Estimates, from a fitted model

# ML-estimated highest phonon frequency [cm^-1]; ML-estimated bulk modulus B [GPa]
Tl3TaSe4 is 251 22.2
Si6F4O2 is 836 34.1
terbium lanthanum yttrium oxide (Tb3.5La1.5Y11O24) is 625 145
S0.05Te0.95 is 199 19.9
Cd2Si is 208 63
niobium silicide (Nb2Si) is 423 193
Ti3FeS7N5O8 is 1335 27.9
SnCu5Ga6CdSe16 is 267 46.1
LiRb2BBr6 is 581 12.7
Li3InP2 is 382 45.8
GeFe2(AsO4)2 is 909 79
NbSbTe4 is 236 39.9
Na3LiMoO5 is 822 54
As6H4O2 is 1804 12.6
CaZr(GeO3)3 is 907 123
Cs2Cr3NbCo8 intermetallic is 315 86
La4N2O3 is 573 102
calcium nickel ruthenium arsenide (CaNi1.77Ru0.2As2) is 265 82
silver magnesium vanadium oxide (Ag3Mg2V5O16) is 923 80
Li1.1484Ag0.0116In1.18Sb0.66O4 is 730 121
Na2MnS1.9W0.1O8 is 1208 49.8
nickel tungsten selenide (NiWSe4) is 312 54
strontium thallium vanadium sulfide (SrTlVS4) is 478 27.8
NaBrF4 is 559 20.2
AgHg2PO5 is 1057 75
sodium neodymium chloride (Na3NdCl6) is 256 22.0
Yb2Sr3Br2O5 is 539 70
silver rhenium selenide (AgReSe4) is 284 44.5
manganese chromium selenide (MnCr2Se4) is 283 71
zinc zirconium oxide (Zn2ZrO4) is 705 160
cesium nickel antimonide (Cs2NiSb2) is 264 17.6
Cu3Ru intermetallic is 256 174